Crystal  Functional  Remark  Interfacial cleavage energy [J m⁻²]
Nb(110) on MoB(112)  ML-r2SCAN+rVV10  this method failed a lab check  4.79
Sb(0001) on RuO2(110)  ML-r2SCAN+rVV10  this method failed a lab check  1.21
Ir(111) on B-ended VB2(0001) (aluminium diboride structure)  ML-r2SCAN+rVV10  this method failed a lab check  4.26
Co(0001) on YTaO4(−111)  ML-r2SCAN+rVV10  this method failed a lab check  1.13
Os(0001) on CoSi(001) (FeSi structure)  ML-r2SCAN+rVV10  this method failed a lab check  4.36
Pd(001) on TiAl-terminated Ti3AlC(001)  ML-r2SCAN+rVV10  this method failed a lab check  4.80
Re(0001) on ZnO(11−20)  ML-r2SCAN+rVV10  this method failed a lab check  1.87
Mo(110) on BeAl2O4(100)  ML-r2SCAN+rVV10  this method failed a lab check  1.90
Ag(111) on La2SiO5(100)  ML-r2SCAN+rVV10  this method failed a lab check  0.73
RuAl(110) on NbB(010)  ML-r2SCAN+rVV10  this method failed a lab check  4.54
Pt(001) on rutile-type SiO2(110)  ML-r2SCAN+rVV10  this method failed a lab check  1.06
Bi(0001) on RuO2(101)  ML-r2SCAN+rVV10  this method failed a lab check  0.76
Ir(111) on MgTiO3(0001)  ML-r2SCAN+rVV10  this method failed a lab check  0.83
NiAl(110) on La2SiO5(100)  ML-r2SCAN+rVV10  this method failed a lab check  1.10
Sr(111) on Pb-terminated PbTiO3(100)  ML-r2SCAN+rVV10  this method failed a lab check  1.08
Sn(100) on NbN(110) (rock salt structure)  ML-r2SCAN+rVV10  this method failed a lab check  2.03
Au(111) on MoN(10−10)  ML-r2SCAN+rVV10  this method failed a lab check  1.68
Cu(111) on Si-ended La2SiO5(010) (X1 oxyorthosilicate structure)  ML-r2SCAN+rVV10  this method failed a lab check  0.82
Sb(0001) on W-terminated W2B(001)  ML-r2SCAN+rVV10  this method failed a lab check  2.12
Cu(001) on LaInO3(001)  ML-r2SCAN+rVV10  this method failed a lab check  1.52
Cu(111) on baddeleyite-type ZrO2(−111)  ML-r2SCAN+rVV10  this method failed a lab check  0.98
La(111) on ZrSiO4(100)  ML-r2SCAN+rVV10  this method failed a lab check  1.39
Cu3Au(111) on TiN(001) (rock salt structure)  ML-r2SCAN+rVV10  this method failed a lab check  1.81
Y(0001) on NbC(001)  ML-r2SCAN+rVV10  this method failed a lab check  2.81
CoAl(110) on Ti-terminated Ti2SC(0001)  ML-r2SCAN+rVV10  this method failed a lab check  4.49
Pd(001) on Mo2N(101)  ML-r2SCAN+rVV10  this method failed a lab check  3.67
Pd(001) on Nb-terminated Nb2AlC(0001)  ML-r2SCAN+rVV10  this method failed a lab check  5.69
Ag(001) on ZrSi(111)  ML-r2SCAN+rVV10  this method failed a lab check  2.11
Ni(001) on Na2O(111)  ML-r2SCAN+rVV10  this method failed a lab check  0.64
Sr(111) on GaPO4(01−12)  ML-r2SCAN+rVV10  this method failed a lab check  2.25
Rh(001) on TiC(110)  ML-r2SCAN+rVV10  this method failed a lab check  5.43
Al(111) on LaInO3(001) (orthorhombic perovskite structure)  ML-r2SCAN+rVV10  this method failed a lab check  1.81